At the ML-r2SCAN+rVV10 level, a-TaSiGeOx (Ta:Si:Ge = 84:9:7) (remark: a learned potential made the glass) shows an energy of formation of -2.94 eV/atom.
According to ML-r2SCAN+rVV10, a-As–B–N (36 at.% As, 34 at.% B and 30 at.% N, density 1.872 g/cm³) (remark: a learned potential made the glass) has an energy of formation of -0.38 eV/atom.
According to ML-r2SCAN+rVV10, amorphous Y86Zn14 oxide (remark: a learned potential made the glass) has an energy of formation of -3.54 eV/atom.
According to ML-r2SCAN+rVV10, a-Si0.671C0.244N0.085:H (18 at.% H, density 2.291 g/cm³) (remark: a learned potential made the glass) has an energy of formation of 0.04 eV/atom.
According to ML-r2SCAN+rVV10, amorphous Ni64Zr36 oxide (remark: a learned potential made the glass) has an energy of formation of -2.59 eV/atom.
At the ML-r2SCAN+rVV10 level, a-Al0.33Zr0.24Ti0.22Hf0.21Ox (remark: a learned potential made the glass) shows an energy of formation of -3.47 eV/atom.
At the ML-r2SCAN+rVV10 level, a-Sn–Ge–Te (13 at.% Sn, 22 at.% Ge and 65 at.% Te) (remark: a learned potential made the glass) shows an energy of formation of 0.01 eV/atom.
At the ML-r2SCAN+rVV10 level, amorphous hafnium-selenium-sulfur (40 at.% Hf, 40 at.% Se and 20 at.% S) (remark: a learned potential made the glass) shows an energy of formation of -1.48 eV/atom.
At the ML-r2SCAN+rVV10 level, a-Ti0.6Ga0.15Bi0.15Ta0.1Ox (remark: a learned potential made the glass) shows an energy of formation of -2.86 eV/atom.
According to ML-r2SCAN+rVV10, a-Si0.527C0.473:H (7 at.% H, density 1.916 g/cm³) (remark: a learned potential made the glass) has an energy of formation of 0.32 eV/atom.
At the ML-r2SCAN+rVV10 level, amorphous Al61Te39 oxynitride with 30% N (remark: a learned potential made the glass) shows an energy of formation of -1.89 eV/atom.
According to ML-r2SCAN+rVV10, a-Si-Al-Ca-O-N (cation ratio Si:Al:Ca = 73:20:7, N/(N+O) = 0.12) (remark: a learned potential made the glass) has an energy of formation of -2.77 eV/atom.
According to ML-r2SCAN+rVV10, a-Sb–Se–S (38 at.% Sb, 59 at.% Se and 3 at.% S) (remark: a learned potential made the glass) has an energy of formation of -0.18 eV/atom.
At the ML-r2SCAN+rVV10 level, amorphous Ni79Hf12Zr9 oxide (remark: a learned potential made the glass) shows an energy of formation of -2.14 eV/atom.
At the ML-r2SCAN+rVV10 level, a-La0.6Ti0.23Nb0.17Ox (remark: a learned potential made the glass) shows an energy of formation of -3.56 eV/atom.
According to ML-r2SCAN+rVV10, amorphous tin zinc indium oxide (Sn0.39Zn0.34In0.27O1.525) (remark: a learned potential made the glass) has an energy of formation of -1.71 eV/atom.
At the ML-r2SCAN+rVV10 level, amorphous indium tin zinc oxide (In0.67Sn0.26Zn0.07O1.595) (remark: a learned potential made the glass) shows an energy of formation of -1.76 eV/atom.
At the ML-r2SCAN+rVV10 level, amorphous Hf62Al38 oxynitride with 14% N (remark: a learned potential made the glass) shows an energy of formation of -3.24 eV/atom.
At the ML-DFT-r2SCAN level, amorphous Pd–Co–B alloy (80 at.% Pd, 9 at.% Co and 11 at.% B) (remark: a learned potential made the glass) shows an energy of formation of -0.08 eV/atom.
At the ML-r2SCAN+rVV10 level, a-Si–C–O–H (14 at.% Si, 18 at.% C, 17 at.% O and 51 at.% H, density 2.329 g/cm³) (remark: a learned potential made the glass) shows an energy of formation of -0.70 eV/atom.
At the ML-DFT-r2SCAN level, amorphous Zr–Ti–B alloy (45 at.% Zr, 28 at.% Ti and 27 at.% B) (remark: a learned potential made the glass) shows an energy of formation of -0.18 eV/atom.
At the ML-r2SCAN+rVV10 level, a-Ga0.33Zn0.27W0.23Si0.17Ox (remark: a learned potential made the glass) shows an energy of formation of -2.15 eV/atom.
At the ML-r2SCAN+rVV10 level, amorphous Hf90Y7Ca3 oxide (remark: a learned potential made the glass) shows an energy of formation of -3.74 eV/atom.
According to ML-r2SCAN+rVV10, amorphous B74H13C6N7 at 2.464 g/cm³ (remark: a learned potential made the glass) has an energy of formation of 0.08 eV/atom.